Output of a DFT surrogate for known or invented materials (not calculations):

When a (001) slab of tetragonal ZnMgSrSi2 (I-4m2) is calculated with ML-DFT (r2SCAN), the work function φ is 2.80 eV. We ran ML-DFT (r2SCAN) on a (110) slab of cubic In2Li (Fm-3m) and found that its work function φ is 3.87 eV. When a (110) slab of cubic AmGd3O (Pm-3m) is calculated with ML-r²SCAN+rVV10, the work function φ is 3.00 eV. When a (010) slab of orthorhombic Mo3GeC (Cmcm) is calculated with ML-DFT (r2SCAN), the work function φ is 4.62 eV. We ran ML-DFT (r2SCAN) on a (131) slab of monoclinic NbSc5N6 (C2/m) and found that its work function φ is 2.30 eV. When a (010) slab of orthorhombic In3Cu5 (Cmmm) is calculated with ML-DFT (r2SCAN), the work function φ is 4.40 eV. When a (001) slab of monoclinic CaAs2 (P21/m) is calculated with ML-DFT (r2SCAN), the work function φ is 2.79 eV. When a (010) slab of orthorhombic Al2PdSc (Cmcm) is calculated with ML-r²SCAN+rVV10, the work function φ is 3.49 eV.